Estimates for ideal, clean interfaces

Within surrogate r2SCAN+rVV10, I4/mcm Zr2Si(001) on I4/mmm In(110) is found to have a work of separation of 2.6 J/m².